Machine-learning estimates, not calculations

According to ML-predicted r²SCAN+rVV10, Pt₃Sn(111) in contact with B-terminated aluminium diboride-type niobium diboride (0001) (remark: this method has passed no lab check, and failed one on pairs that react) has a work of separation (WoS) of 2.98 J m⁻².
According to ML-predicted r²SCAN+rVV10, Zr₂InN(0001) [P6₃/mmc] grown on zinc telluride (111)B [F4̄3m] (remark: this method failed a lab check: work of separation) has a work of interfacial separation of 2.32 J m⁻².